Task: estimate the ML-r2SCAN meta-GGA result for Lu2B4O9 (C2).
Answer: reflectance below the gap 0.083

Q: What does ML-r2SCAN and r2SCAN+rVV10 give for orthorhombic antimony sulphoiodide (SbSI) (#62)?
A: The reflectance below the gap is 0.255.

Q: What does ML-r2SCAN meta-GGA give for monoclinic K9Re3Si3GeO23 (#4)?
A: The reflectance below the gap is 0.0585.

Q: What does ML-r2SCAN meta-GGA give for Rb2Pb2Br4O9 (Cc)?
A: The reflectance below the gap is 0.091.

Q: What does ML-r2SCAN meta-GGA give for SrSi(BO3)2 (R-3)?
A: The reflectance below the gap is 0.0664.

Task: estimate the ML-HSE06 hybrid DFT result for ZnCdSi2As4 (I-4).
Answer: reflectance below the gap 0.280

Task: estimate the ML-r2SCAN meta-GGA result for Sc2Ag2Te3WO16 (P212121).
Answer: reflectance below the gap 0.121

Task: estimate the ML-r2SCAN meta-GGA result for Ag2Sr3V2O9 (R32).
Answer: reflectance below the gap 0.106

Task: estimate the ML-r2SCAN and r2SCAN+rVV10 result for rhombohedral CsLaS2 (#166).
Answer: reflectance below the gap 0.128

Q: What does ML-HSE06 hybrid DFT give for monoclinic K2Cu5PdO10 (#10)?
A: The reflectance below the gap is 0.170.

Task: estimate the ML-HSE06 hybrid DFT result for Tl3RuF7 (P3).
Answer: reflectance below the gap 0.081

Q: What does ML-r2SCAN meta-GGA give for orthorhombic BaAc2MgO5 (#71)?
A: The reflectance below the gap is 0.115.